Estimated by a model fitted to DFT

formula; space group; system; functional; remark; result
α-Al2O3; R-3c; C on Al's site next to interstitial F; ML-estimated hybrid DFT (HSE06); shallow levels aren't counted; charge-state transition level (+1/0) referenced to the VBM 1.3 eV
wurtzite GaN; -; substitutional Zr impurity at the Ga site neighboring a substitutional Ca impurity at the Ga site; surrogate hybrid DFT (HSE06); shallow levels aren't counted; charge-state transition level (+1/0) referenced to the VBM 0.15 eV
SiC; F-43m; Sr migration by the vacancy mechanism, 3C, on C's site, paired with a vacancy of C, charge -4; ML-DFT (r2SCAN); -; migration barrier 4.66 eV
ferroelectric orthorhombic HfO2; -; substitutional N impurity at the O site neighboring a substitutional N impurity at the O site; ML-hybrid DFT (HSE06); -; pairing energy (> 0 is attractive) for neutral defects 1.35 eV
wurtzite AlN; P6_3mc; Ni at an interstitial site neighboring C at an interstitial site; estimated hybrid DFT (HSE06); -; pairing energy (> 0 is attractive) for C_i^0 + Ni_i^+1 → (C_i-Ni_i)^+1 1.2 eV
cubic GaAs; F-43m; interstitial Hf diffusion, zinc-blende, charge state +2; surrogate DFT (r2SCAN); -; migration barrier 1.68 eV
monoclinic HfZrO4; Pc; substitutional Ge impurity at the Hf site neighboring a substitutional Be impurity at the Hf site, an ordered alloy; ML-hybrid DFT (HSE06); shallow levels aren't counted; charge-state transition level (-2/-4) referenced to the VBM 4.44 eV
sinoite (Si2N2O); -; Cl at an interstitial site neighboring a substitutional Cl impurity at the O site; ML-predicted hybrid DFT (HSE06); -; pairing energy (> 0 is attractive) for neutral defects 4.16 eV
wurtzite ZnO; P6_3mc; Li at an interstitial site neighboring a substitutional Re impurity at the Zn site; ML-hybrid DFT (HSE06); shallow levels aren't counted; charge-state transition level (+4/+3) referenced to the VBM 0.71 eV
Si-I; -; vanadium at an interstitial site neighboring a substitutional K dopant; ML-estimated hybrid DFT (HSE06); shallow levels aren't counted; charge-state transition level (+2/+1) referenced to the VBM 0.11 eV
zinc-blende InP; F-43m; As on In's site next to Li on In's site; ML-estimated hybrid DFT (HSE06); -; pairing energy (> 0 is attractive) for As_In^+1 + Li_In^-2 → (As_In-Li_In)^-1 0.7 eV
baddeleyite (ZrO2); -; substitutional Sr impurity at the Zr site neighboring a substitutional Cd impurity at the Zr site; surrogate hybrid DFT (HSE06); shallow levels aren't counted; charge-state transition level (0/-1) under the CBM 4.15 eV
rhombohedral perovskite LaAlO3; -; La self-interstitial neighboring a substitutional Be impurity at the Al site; ML-estimated hybrid DFT (HSE06); shallow levels aren't counted; charge-state transition level (+3/+2) under the CBM 5.18 eV